Estimates for ideal, clean interfaces

NiB(010) (Cmcm) grown on CoPt(001) (P4/mmm) was studied in estimated r2SCAN+rVV10, where its work of separation equals 4.14 J/m².
Co₂Si(100) (Pnma) grown on WB(001) (I4₁/amd) was studied in estimated r2SCAN+rVV10, where its work of separation equals 5.3 J/m².
Within estimated r2SCAN+rVV10, TaS₂(0001) (P6₃/mmc) grown on ZnGeO₃(0001) (R-3) (remark: this method failed a lab check: work of separation) is found to have a work of separation of 0.52 J/m².
Within estimated r2SCAN+rVV10, CuTe(001) (Pmmn) grown on Hf₂Si(101) (I4/mcm) is found to have a work of separation of 1.61 J/m².
Within estimated r2SCAN+rVV10, HfIr₃(111) (Pm-3m) grown on Ti₂InN(0001) (P6₃/mmc) is found to have a work of separation of 5.82 J/m².
Within estimated r2SCAN+rVV10, P4/mmm FePt(100) on Pm-3n Nb3Au(110) is found to have a work of separation of 5.46 J/m².
Pt₃Sn(111) on top of N-terminated TaN(0001) (tungsten carbide structure) was studied in estimated r2SCAN+rVV10 (remark: this method has passed no lab check, and failed one on pairs that react), where its work of separation equals 2.09 J/m².
Yb₃Si₅(10-11) (P-62m) grown on SiTe₂(10-10) (P-3m1) was studied in estimated r2SCAN+rVV10, where its work of separation equals 1.67 J/m².
Within estimated r2SCAN+rVV10, Hf₃Al₃C₅(0001) (P6₃/mmc) grown on RbNdSe₂(0001) (R-3m) (remark: this method failed a lab check: work of separation) is found to have a work of separation of 0.32 J/m².
Within estimated r2SCAN+rVV10, ScGe₂(021) (Cmcm) grown on Al(110) (Fm-3m) is found to have a work of separation of 1.84 J/m².
Within estimated r2SCAN+rVV10, Rh(100) (Fm-3m) grown on NbSi₂(0001) (P6₂22) is found to have a work of separation of 5.34 J/m².
Within estimated r2SCAN+rVV10, CaAg(001) (Cmcm) grown on YOF(0001) (R-3m) (remark: this method failed a lab check: work of separation) is found to have a work of separation of 0.62 J/m².
BaMoO₃(100) (Pm-3m) grown on Sc₂C(0001) (P-3m1) was studied in estimated r2SCAN+rVV10, where its work of separation equals 3.02 J/m².
Within estimated r2SCAN+rVV10, HfRu(100) (Pm-3m) grown on RuO₂(100) (P4₂/mnm) is found to have a work of separation of 5.28 J/m².
SrF₂(110) (Fm-3m) grown on NbFeSb(110) (F-43m) was studied in estimated r2SCAN+rVV10, where its work of separation equals 0.93 J/m².
Hf(0001) (P6₃/mmc) grown on NdB₆(111) (Pm-3m) was studied in estimated r2SCAN+rVV10, where its work of separation equals 3.18 J/m².
Ta₄AlC₃(0001) (P6₃/mmc) grown on Cu₃Ge(100) (Pmmn) was studied in estimated r2SCAN+rVV10, where its work of separation equals 4.04 J/m².
TaRu(110) (P4/mmm) grown on V₂C(010) (Pbcn) was studied in estimated r2SCAN+rVV10, where its work of separation equals 5.11 J/m².
Within estimated r2SCAN+rVV10, Pm-3m LuPd(110) on P42/mnm ZnSb2O6(101) (remark: this method failed a lab check: work of separation) is found to have a work of separation of 4.01 J/m².
YB₂(11-20) (P6/mmm) grown on RbHoO₂(10-14) (R-3m) was studied in estimated r2SCAN+rVV10 (remark: this method failed a lab check: work of separation), where its work of separation equals 1.28 J/m².
Within estimated r2SCAN+rVV10, NdSb(100) (Fm-3m) grown on MgTe₂(100) (Pa-3) (remark: this method failed a lab check: work of separation) is found to have a work of separation of 0.62 J/m².
Within estimated r2SCAN+rVV10, WN(10-10) (P-6m2) grown on Ba₂Nb₅O₉(001) (P4/mmm) is found to have a work of separation of 2.53 J/m².
Within estimated r2SCAN+rVV10, SrTiO₃(100) (Pm-3m) grown on MgGeP₂(001) (I-42d) is found to have a work of separation of 1.26 J/m².
Within estimated r2SCAN+rVV10, P63mc CdBr2(0001) on P63/mmc K3As(0001) is found to have a work of separation of 0.32 J/m².